Estimates for ideal, clean interfaces

film of orthorhombic ZrSi(010) on orthorhombic K2Se3(010) / estimated r2SCAN+rVV10 (remark: this method failed a lab check: work of separation) / work of separation (WoS): 1.5 J/m2
film of rhombohedral TlBiS2(10-14) on orthorhombic LaAsTe(001) / estimated r2SCAN+rVV10 / work of separation (WoS): 0.85 J/m2
film of M'-GdTaO4(001) on monoclinic HfZrO4(102) [ferroelectric hafnia (210)] / estimated r2SCAN+rVV10 / work of separation (WoS): 1.77 J/m2
film of pyrite-type PdSb2(110) on orthorhombic Rb2ZnCl4(010) / estimated r2SCAN+rVV10 (remark: this method failed a lab check: work of separation) / work of separation (WoS): 0.38 J/m2
P63/mmc Lu(0001) on Fm-3m K2S(111) / estimated r2SCAN+rVV10 (remark: this method failed a lab check: work of separation) / work of separation (WoS): 0.48 J/m2
film of hexagonal Re(0001) on hexagonal Tm(10-10) / estimated r2SCAN+rVV10 / work of separation (WoS): 3.74 J/m2
Fm-3m TaC(100) on I4/mcm Zr2Ni(101) / estimated r2SCAN+rVV10 / work of separation (WoS): 3.28 J/m2
film of hexagonal NbB2(0001) on orthorhombic Fe3C(010) / estimated r2SCAN+rVV10 / work of separation (WoS): 5.27 J/m2